Formula & Space group & Case & Method & Remark & Result \\
\hline
SnZrBr$_{6}$ & C2/c, monoclinic & germanium at the zirconium position & an ML model of the study of a defect (r2SCAN+rVV10, against HSE06's band edges) & further charges may be stable & ΔE$_{f}$ of the defect at midgap under optimal growth conditions for its formation 0.54 eV \\
Sr$_{3}$(VO$_{4}$)$_{2}$ & P2$_{1}$/c, monoclinic & native oxygen interstitial, defect formation energy minimized over growth conditions & ML-r2SCAN with HSE06 band edges & further charges may be stable & formation energy with the Fermi level at midgap 1.83 eV \\
C18F16 & P-1 & B on C's site & an ML model of the study of a defect (r2SCAN+rVV10, against HSE06's band edges) & further charges may be stable & ΔE$_{f}$ of the defect at midgap under optimal growth conditions for its formation 2.80 eV \\
CaZrN2 & R-3m & Zr on Ca's site, in the growth that favours it most & ML-r2SCAN with HSE06 band edges & further charges may be stable & formation energy with the Fermi level at midgap -1.75 eV \\
alpha-dimagnesium tricarbide & - & zinc interstitial & an ML model of the study of a defect (r2SCAN, against HSE06's band edges) & further charges may be stable & ΔE$_{f}$ of the defect at midgap under optimal growth conditions for its formation 3.14 eV \\
YCu2ScTe2Se2 & P3m1 & Cu vacancy & an ML model of the study of a defect (r2SCAN, against HSE06's band edges) & further charges may be stable & ΔE$_{f}$ of the defect at midgap under optimal growth conditions for its formation -0.40 eV \\
Bi$_{3}$SbO$_{7}$ & P-1, triclinic & tin at the bismuth position, defect formation energy minimized over growth conditions & ML-r2SCAN with HSE06 band edges & further charges may be stable & formation energy with the Fermi level at midgap 1.35 eV \\
barium metatitanate & R-3m, rhombohedral & barium vacancy defect, defect formation energy minimized over growth conditions & ML-r2SCAN with HSE06 band edges & further charges may be stable & formation energy with the Fermi level at midgap 1.00 eV \\
FrLiAl$_{4}$Sb$_{2}$Te$_{4}$ & I-4m2, tetragonal & antimony-on-lithium antisite defect, defect formation energy minimized over growth conditions & ML-r2SCAN with HSE06 band edges & further charges may be stable & formation energy with the Fermi level at midgap 1.57 eV \\
CdPdF$_{6}$ & R-3, rhombohedral & sodium at the cadmium position, defect formation energy minimized over growth conditions & ML-r2SCAN+rVV10 with HSE06 band edges & further charges may be stable & formation energy with the Fermi level at midgap 0.68 eV \\
La$_{3}$Mg$_{2}$ZnAs$_{3}$O$_{3}$ & P4/nmm, tetragonal & hydrogen interstitial & an ML model of the study of a defect (r2SCAN, against HSE06's band edges) & further charges may be stable & ΔE$_{f}$ of the defect at midgap under optimal growth conditions for its formation 1.44 eV \\
BaS & Fm-3m & interstitial S, in the growth that favours it most & ML-r2SCAN+rVV10 with HSE06 band edges & further charges may be stable & formation energy with the Fermi level at midgap 1.21 eV \\